# Surrogate-model predictions (not first-principles results)

## Cd3Zn5I16 [C2]
ML-r²SCAN+rVV10 results
incompressibility: 13 GPa

## BaZr2N3(21-30) surface [P-3m1]
ML-r2SCAN results
vacuum work function: 1.9 eV